Estimates, from a fitted model

# ML-estimated thermal conductivity [W/m·K]; ML-estimated formation energy [eV/at.]; ML-estimated characteristic Debye temperature [K]; ML-estimated Young modulus [GPa]
RbGeAsS4 0.99, -0.66, 193, 24.5
Sr2Mg2Bi6O13 1.20, -1.89, 274, 84
GaSiTe3 1.06, -0.30, 184, 39.6
Mn3Si2Se6 3.07, -0.71, 200, 48.0
CaP2F12 1.47, -3.09, 259, 23.3
Cd0.2Ba0.8F2 1.81, -3.80, 286, 69
K0.408Cu0.272Ag0.3InTe2 0.53, -0.50, 155, 32.6
SrLi2Ag2Sb2 1.41, -0.61, 238, 63
MnSi2 10.3, -0.28, 729, 291
Co0.97Fe0.02Mg0.0027Sr0.0023CO3 4.97, -1.51, 544, 140
IF 1.21, -0.87, 138, 18.9
ErIn3Te6 0.63, -0.69, 161, 36.9
PbGeO4 12.1, -1.39, 432, 196
SeCl5 0.98, -0.37, 147, 12.1
NdIn4P12 2.20, -0.37, 313, 85
Ca3Ir2O7 (space group Ccce) 4.60, -2.15, 384, 148
Zr1.008Ti0.112Ir0.98Sb0.9 5.9, -1.00, 293, 184
Zn3WN4 10.8, -0.37, 427, 166
Gd0.99Fe0.01VO4 (space group I41/amd, No. 141) 8.4, -3.15, 398, 125
CeHf0.5Ge1.5 3.83, -0.84, 256, 118
Na8Sc2O7 4.68, -2.27, 513, 89
LaZnSeNO3 1.79, -1.85, 304, 80
GaO 20.1, -1.99, 375, 102
Cd0.39Mn0.61Te 1.61, -0.48, 167, 37.6